Estimates for ideal, clean interfaces

With estimated r²SCAN+rVV10, we obtain for the Ti6O (0001)/ZrS2 (0001) interface (remark: this method failed a lab check: work of separation) a work of separation of 2.8 J m-2.